Values estimated by a neural network

When S replacing P (S_P) in AlP in F-43m, No. 216 (growth conditions giving the lowest defect formation energy) is calculated with ML-r2SCAN with HSE06 band edges (remark: further charges may be stable), the midgap formation energy is -0.15 eV.
When the Hf_Zr–Zr_Hf double antisite in Hf2Zr2NbC4N in C2/m, No. 12 (charge: 0) is calculated with ML-r2SCAN, the swap energy ΔE_swap for two nearby atoms is -0.13 eV.
When the In0.5625Al0.4375As0.875Sb0.125/InAs0.875Sb0.125 heterojunction, strained to In0.4375Ga0.5625As (001) is calculated with ML-HSE06 + SOC (remark: this method failed a lab check), the valence band offset (In0.5625Al0.4375As0.875Sb0.125 relative to InAs0.875Sb0.125) is -0.34 eV.
We ran ML-r2SCAN+rVV10 on Hf3Ge2 in I4/mmm, No. 139 and found that its average linear thermal expansion coefficient at room temperature is 8.1 ppm/°C.
When a RuAl contact on Si(111) is calculated with ML-r2SCAN, the interfacial energy is 0.20 J/m^2.
When Mg7Be3Zn2Se12 in R-3, No. 148 is calculated with ML-HSE06, the high-frequency dielectric constant is 5.17.
We ran ML-r2SCAN on a (012)-oriented surface of KNb3O8 in Pmmn, No. 59 and found that its DFT-r2SCAN adsorption energy of atomic fluorine is 0.99 eV.
We ran ML-r2SCAN+rVV10 on bilayer CrAg2S4 (remark: this method failed a lab check) and found that its work of adhesion (W_ad) is 0.306 J/m^2.
We ran an ML model of a learned potential on amorphous Y57Sb43 oxynitride with 20% N and found that its ρ is 5.12 g cm⁻³.
When Sr2CaAg3Sn4 in P1, No. 1 is calculated with ML-PBEsol, the predicted band gap is 0.00 eV.
We ran ML-r2SCAN on Ni0.72Y0.11Si0.11B0.06 glass (remark: a learned potential made the glass) and found that its formation energy per atom (E_form) is -0.30 eV atom⁻¹.
When the Ru3Mg/a-Al2O3 interface is calculated with ML-r2SCAN (remark: a learned potential made the glass; this method failed a lab check), the WF_eff is 3.60 eV.
We ran ML-r2SCAN with HSE06 band edges on a Mg2Cu contact on ZnTe(001) (remark: this method failed a lab check) and found that its n-type Schottky barrier height is 0.82 eV.
When Al0.875Ga0.125N/In0.0625Al0.8125Ga0.125N on GaN(0001) is calculated with ML-HSE06 + SOC (remark: this method failed a lab check), the valence band offset (Al0.875Ga0.125N relative to In0.0625Al0.8125Ga0.125N) is -0.01 eV.
We ran ML-r2SCAN on a neutral Sn vacancy (V_Sn) in SnZn3 in Pm-3m, No. 221 (Sn-rich) and found that its defect formation enthalpy ΔH_f is -0.08 eV.
When Sn4B in Imma, No. 74 is calculated with ML-r2SCAN, the heat of formation is 0.18 eV atom⁻¹.
When S replacing Se (S_Se) in FeSe2 in Pnnm, No. 58 is calculated with ML-r2SCAN with HSE06 band edges (remark: further charges may be stable), the (1+/0) CTL above the VBM is 0.38 eV.
We ran ML-r2SCAN on Sm2Ru3Si5 in P4/mnc and found that its plasma energy is 1.67 eV.
When K2Se3(010)/WSe2(0001) is calculated with ML-r2SCAN+rVV10 with HSE06 band edges, the valence band offset (K2Se3 relative to WSe2) is 0.33 eV.
When Si0.66Mg0.23Ti0.11O1.77 glass is calculated with ML-r2SCAN+rVV10 (remark: a learned potential made the glass), the Young's modulus (Y) is 78 GPa.
When a (010)-oriented surface of Bi2SnO5 in Cmc21, No. 36 (from the bulk band edges) is calculated with ML-HSE06, the ionisation energy is 6.93 eV.
We ran ML-r2SCAN with HSE06's shift on amorphous Ge13Se80Te7 (remark: a learned potential made the glass; this method failed a lab check) and found that its predicted band gap energy by the Tauc method is 1.44 eV.
We ran ML-r2SCAN on Mg6NiZn in I4/mmm, No. 139 and found that its plasma energy is 6.42 eV.
We ran ML-r2SCAN on CsTlF4 in Pbcm, No. 57 and found that its hole mass is 5.2 mₑ.
When a neutral Co vacancy (V_Co) in Co19Nb17Si25 in Cm, No. 8 (Co-rich) is calculated with ML-r2SCAN, the defect formation enthalpy ΔH_f is 0.32 eV.
We ran ML-r2SCAN on a (2-1-12)-oriented surface of Sr2InGa2 in P31m, No. 157 and found that its surface energy σ is 0.70 J/m^2.
When scheelite-type SrMoO4(112) covered by Ta(110) is calculated with ML-r2SCAN+rVV10 with HSE06 band edges, the n-type Schottky barrier height is 0.74 eV.
We ran ML-HSE06 on CaCd2O3 in Imm2, No. 44 and found that its high-frequency dielectric constant is 3.77.
We ran ML-r2SCAN+rVV10 with HSE06 band edges on Li on Zn's site in Zn2Cd6TeS7 in P-43m (remark: further charges may be stable) and found that its (0/1-) CTL above the VBM is 0.21 eV.
When Ba5Sr7Zr6Hg2 in P21/m, No. 11 is calculated with ML-r2SCAN, the heat of formation is 0.01 eV atom⁻¹.
When bismuth in platinum at 400 K is calculated with ML-r2SCAN, the grain boundary segregation free energy is -0.76 eV.
When silicon aluminum zirconium oxynitride glass (Al/(Si+Al+Zr) = 0.16, Zr/(Si+Al+Zr) = 0.1, N/(N+O) = 0.42) is calculated with ML-r2SCAN+rVV10 (remark: a learned potential made the glass), the Young's modulus (Y) is 148 GPa.